Predictions of a model fitted to DFT for materials that may not exist (not calculations):

ML-HSE run on Tl2AgInF6(111) surface [Fm-3m, No. 225], from the bulk band edges finished: ionization potential (IP) = 6.5 eV
ML-HSE run on Nb2Se2O9 [Fdd2], (001) surface, from the bulk band edges finished: ionization potential (IP) = 8.7 eV
ML-HSE run on K4Mo2O6Fe2·3H2O [C2/c], (011) surface, from the bulk band edges finished: ionization potential (IP) = 3.8 eV
ML-r2SCAN+rVV10 run on Y3AgSnSe7(21-30) surface [P63, No. 173], from the bulk band edges finished: ionization potential (IP) = 5.5 eV
ML-HSE run on Li4MnPtO6(100) surface [C2, No. 5], from the bulk band edges finished: ionization potential (IP) = 5.8 eV
ML-HSE run on K2Mg3Te4(201) surface [C222, No. 21], from the bulk band edges finished: ionization potential (IP) = 5.2 eV
ML-HSE run on Zn3(PO4)2(132) surface [Fdd2, No. 43], from the bulk band edges finished: ionization potential (IP) = 9.0 eV
ML-HSE run on BaSr10CaO12(11-23) surface [R3m, No. 160], from the bulk band edges finished: ionization potential (IP) = 4.3 eV
ML-r²SCAN run on PdCd7P16(011) surface [P1, No. 1], from the bulk band edges finished: ionization potential (IP) = 4.8 eV
ML-r²SCAN run on NaErS2(10-11) surface [R-3m, No. 166], from the bulk band edges (remark: 4f levels left out) finished: ionization potential (IP) = 5.4 eV
ML-HSE run on Gd2TaO5(100) surface [Pnma, No. 62], from the bulk band edges finished: ionization potential (IP) = 3.1 eV
ML-r²SCAN run on ScPO4(101) surface [I41/amd, No. 141], from the bulk band edges finished: ionization potential (IP) = 6.5 eV
ML-r²SCAN run on Y3SiN4F(010) surface [Pnma, No. 62], from the bulk band edges finished: ionization potential (IP) = 3.4 eV
ML-HSE run on MgBe2Zn21Te3Se21(011) surface [P-1, No. 2], from the bulk band edges finished: ionization potential (IP) = 6.1 eV
ML-HSE run on Ca2ZrO4 [Pbam], (010) surface, from the bulk band edges finished: ionization potential (IP) = 5.8 eV
ML-r²SCAN run on La3Mg6Ga11Ge2O29(11-1) surface [P21/c, No. 14], from the bulk band edges finished: ionization potential (IP) = 5.6 eV
ML-HSE run on Tb2Ti2O7(331) surface [Fd-3m, No. 227], from the bulk band edges (remark: 4f levels left out) finished: ionization potential (IP) = 7.1 eV
ML-HSE run on Ra2MgO3(010) surface [C2/c, No. 15], from the bulk band edges finished: ionization potential (IP) = 3.6 eV
ML-r²SCAN run on Ba2V2O7(11-1) surface [C2/m, No. 12], from the bulk band edges finished: ionization potential (IP) = 6.8 eV
ML-r2SCAN+U run on Rb2Ni(GeO4)2·6H2O(001) surface [P21/c, No. 14], from the bulk band edges finished: ionization potential (IP) = 6.1 eV
ML-HSE run on K2MgS2(110) surface [Ibam, No. 72], from the bulk band edges finished: ionization potential (IP) = 3.8 eV
ML-HSE run on C15H16AgN3O3S(001) surface [P-1, No. 2], from the bulk band edges finished: ionization potential (IP) = 5.9 eV
ML-r²SCAN run on Rb2Na(SCN)3(110) surface [P21/c, No. 14], from the bulk band edges finished: ionization potential (IP) = 5.8 eV
ML-HSE run on K4MgU3O12(211) surface [Im-3m, No. 229], from the bulk band edges finished: ionization potential (IP) = 6.5 eV